Estimates from a network trained on simulations

ML-DFT-r2SCAN run on Sr4AgZn (space group No. 123) finished: E_form = -0.14 eV atom⁻¹
ML-DFT-r2SCAN run on a-SiO2/a-HfO2 (oxide layer: 50% Sr + 50% Nb) (remark: a learned potential made the glass; this method failed a lab check; the HfO2 is largely crystalline) finished: threshold-voltage change (ΔVTH) = -0.661 V
ML-DFT-r2SCAN run on BaMg(O2)2 (space group No. 123) finished: electron effective mass m* = 0.73 m_e
ML-r²SCAN+U run on BaBi3Mn4O12 (space group No. 25) finished: ωp = 2.43 eV
ML-DFT-r2SCAN run on La8Ir24AuGa15 (space group Cmm2) finished: predicted energy gap = 0.00 eV
ML-r²SCAN+rVV10 run on Rh(111)–RuSi(110) interface (remark: this method failed a lab check) finished: reversible work per unit area to separate the interface into two free surfaces = 4.65 J/m^2
ML-DFT-r2SCAN run on Ag2BeF4 (space group No. 55) finished: shear modulus = 14.8 GPa
ML-r²SCAN+rVV10 with HSE06 band edges run on SnSe2 monolayer in contact with Cr(100) (remark: this method failed a lab check) finished: ΦBn = 0.36 eV